Estimates, from a fitted model

Columns: ML-estimated shear wave velocity [km/s]; ML-estimated rigidity modulus [GPa]
Mg2Si0.7663Ge0.0237Sn0.2Sb0.01 4.3 44
PdNa2S2 2.2 18
AlTa2Si 3.1 100
TlAsS (Pnma) 1.3 10
Cu2.81Ag0.19SbSe4 2.0 22
Ga2Na3H2Br3Cl4 1.5 6.6
Cd2Li3K2Cl9 1.8 9
Pd3Bi4Sr3 1.7 22
Na0.3Ag0.7S 1.6 12
HfSbIr (F-43m) 2.4 77
GaP0.91Bi0.09 3.3 49
Zn0.74Fe0.18Mg0.08Al1.9303B0.0597O4 (Fd-3m) 4.9 110
GaBeSeO 2.8 34
ZrVFe (P63/mmc) 2.6 49
Na2Mg3SnAs4 2.4 22
Lu16Ce9KO35 2.8 66
LiTeIrO4 2.0 29
F2 1.4 3.5
BiCuTiN 2.1 36
Ba3BiP 1.7 15
Pd8Al21 3.5 62
HfCl7 1.4 5.8
BaAlTlS3 1.9 16
Fe0.9Ni0.1 (Im-3m) 3.0 70